Machine-learning estimates, not calculations

Within estimated DFT-HSE06, P$_{\mathrm{Si}}$–v$_{\mathrm{C}}$ in 3C-SiC (remark: shallow levels aren't counted) is found to have a transition level above valence band (+2/+1) of 1.04 eV. Within ML-predicted DFT-r2SCAN, interstitial Br (Br$_{\mathrm{i}}$) diffusion in BeO [P6$_{3}$mc, no. 186] (wurtzite, q = -1) is found to have a migration barrier of 1.9 eV. Within ML-estimated DFT-HSE06, Sn$_{\mathrm{Ga}}$–Zr$_{\mathrm{Ga}}$ in wurtzite GaN (remark: shallow levels aren't counted) is found to have a transition level above valence band (+1/0) of 3.16 eV. Within ML-DFT-HSE06, Sb$_{\mathrm{Si}}$–Mn$_{\mathrm{i}}$ in diamond cubic Si is found to have a binding energy (positive if they attract) (Sb_Si(+1) + Mn_i(0) → Sb_Si–Mn_i(+1)) of 0.07 eV. Ga$_{\mathrm{W}}$–N$_{\mathrm{S}}$ in 2H-WS$_{2}$ was studied in ML-predicted DFT-HSE06 (remark: shallow levels aren't counted), where its transition level above valence band (-1/-2) equals 0.69 eV. Interstitial C (C$_{\mathrm{i}}$) diffusion in Al$_{2}$O$_{3}$ [C2/m, no. 12] (θ-phase, q = 0) was studied in surrogate DFT-r2SCAN, where its migration barrier equals 1.42 eV. Within ML-estimated DFT-HSE06, Ag on Hf's site next to S on O's site in monoclinic HfO2 [P21/c] is found to have a binding energy (positive if they attract) (Fermi level at the host's own trapped hole's level) of 2.48 eV. Se$_{\mathrm{As}}$–Sr$_{\mathrm{Ga}}$ in zincblende GaAs [F-43m, no. 216] was studied in estimated DFT-HSE06, where its binding energy (positive if they attract) (Se_As(+1) + Sr_Ga(-1) → Se_As–Sr_Ga(0)) equals 0.69 eV. V$_{\mathrm{Ga}}$–Li$_{\mathrm{i}}$ in beta-Ga$_{2}$O$_{3}$ was studied in ML-estimated DFT-HSE06, where its binding energy (positive if they attract) (v_Ga(-2) + Li_i(+1) → v_Ga–Li_i(-1)) equals 2.42 eV. Li$_{\mathrm{i}}$–O$_{\mathrm{i}}$ in zincblende SiGe [F-43m, no. 216] (ordered alloy structure) was studied in estimated DFT-HSE06, where its binding energy (positive if they attract) (Li_i(+1) + O_i(0) → Li_i–O_i(+1)) equals 0.35 eV. Hf$_{\mathrm{Al}}$–H$_{\mathrm{i}}$ in zincblende AlAs was studied in surrogate DFT-HSE06, where its binding energy (positive if they attract) (Fermi level at the conduction band's bottom) equals 0.75 eV. Diffusion of the Be$_{\mathrm{Ta}}$-v$_{\mathrm{Ta}}$ complex in Ta [Im-3m, no. 229] (bcc) was studied in ML-DFT-r2SCAN, where its migration barrier equals 1.06 eV. Within ML-estimated DFT-HSE06, P on In's site next to interstitial Cu in bixbyite In2O3 [Ia-3] (remark: shallow levels aren't counted) is found to have a transition level above valence band (+3/+1) of 1.92 eV. Within estimated DFT-HSE06, Mn$_{\mathrm{Zr}}$–Re$_{\mathrm{Hf}}$ in ZrHfO$_{4}$ [Pc, no. 7] (ordered alloy structure) is found to have a binding energy (positive if they attract) (between neutral defects) of 2.42 eV. As$_{\mathrm{Zr}}$–Mg$_{\mathrm{Zr}}$ in baddeleyite (ZrO$_{2}$) was studied in ML-estimated DFT-HSE06, where its binding energy (positive if they attract) (As_Zr(+1) + Mg_Zr(-2) → As_Zr–Mg_Zr(-1)) equals 0.72 eV. Within ML-DFT-HSE06, Sn$_{\mathrm{Si}}$–Ti$_{\mathrm{Hf}}$ in zircon-type HfSiO$_{4}$ is found to have a binding energy (positive if they attract) (Sn_Si(0) + Ti_Hf(-1) → Sn_Si–Ti_Hf(-1)) of 0.27 eV. N on O's site next to interstitial Cu in rutile GeO2 [P42/mnm] was studied in ML-DFT-HSE06, where its binding energy (positive if they attract) (N_O(0) + Cu_i(+3) → N_O–Cu_i(+3)) equals 0.46 eV. C$_{\mathrm{Si}}$–In$_{\mathrm{Si}}$ in β-Si$_{3}$N$_{4}$ was studied in ML-predicted DFT-HSE06 (remark: shallow levels aren't counted), where its transition level above valence band (0/-1) equals 1.23 eV. Fe$_{\mathrm{i}}$–O$_{\mathrm{i}}$ in 2H-MoS$_{2}$ [P6$_{3}$/mmc, no. 194] was studied in ML-estimated DFT-HSE06, where its binding energy (positive if they attract) (Fermi level at mid-gap) equals 0.21 eV. Within surrogate DFT-HSE06, Be$_{\mathrm{Mg}}$–N$_{\mathrm{i}}$ in B1 MgO (remark: shallow levels aren't counted) is found to have a transition level above valence band (+3/+2) of 0.65 eV. F$_{\mathrm{Se}}$–P$_{\mathrm{Se}}$ in 2H-WSe$_{2}$ was studied in ML-predicted DFT-HSE06, where its binding energy (positive if they attract) (Fermi level at mid-gap) equals 0.6 eV.